crystal & symmetry & theory & result \\
\hline
YAl2O3N & Cmcm & ML-DFT (r2SCAN) & modulus of elasticity in shear 121 GPa \\
Ta₂Te₂O₁₁ & #62 & ML-DFT (r2SCAN) & incompressibility 125 GPa \\